## P63/mmc CuScO2(11-22) on Fd-3m Ge(110), fit 2
ML-r2SCAN+rVV10 with HSE06 band edges results
valence offset (film less substrate): -1.64 eV